The numbers that follow are not calculations or measurements: all are machine-learned estimates of what the specified method would give. Some random noise has been added.

[ML-hybrid DFT (HSE06)] The binding energy (neutral pair relative to its separate neutral parts, positive if bound) for an added vanadium atom on top of the layer next to a single N atom replacing S in monolayer molybdenum disulfide is 2.5 eV.
With exchange and correlation described by ML-hybrid DFT (HSE06), the binding energy E_b (isolated defects minus complex) for neutral defects for a Li dopant on an Al site next to Cr at an interstitial site in zinc-blende aluminum arsenide (F4̄3m) is 2.70 eV.
In this work, the E_bind (energy cost of separating the pair) for neutral defects for the Co–Mn complex (Co_i–Mn_Si) in 4H-silicon carbide (#186) at the ML-hybrid DFT (HSE06) level is 2.7 eV.
Here the E_bind (positive = bound) for neutral pair from neutral constituents for Au on La's site next to interstitial Mn in rhombohedral LaAlO3 (R-3c) is given by ML-hybrid DFT (HSE06) as 6.18 eV.
Note on the (Co_i + Ni_i) complex in rutile GeO2: binding energy (positive if they attract) (between neutral defects) with ML-hybrid DFT (HSE06) is 0.6 eV.
For the pair stabilization energy (energy saved by combining two neutral defects into a neutral complex) for monolayer tungsten diselenide containing a single Ba atom replacing W and an adsorbed Zr atom as nearest neighbours, the ML-hybrid DFT (HSE06) value is 1.8 eV.
System: a Se dopant on an O site paired with Ni in an interstitial position in sinoite (Si2N2O); functional: ML-hybrid DFT (HSE06); pairing energy (neutral pair from neutral constituents, energy cost of separating the pair): 0.33 eV.
The Eb (neutral pair from neutral constituents, isolated defects minus complex) for a pair made of an Ag interstitial defect and a Ti interstitial defect in CuAu-I ordered InGaAs2 (an ordered alloy), according to ML-hybrid DFT (HSE06), is about 0.4 eV.
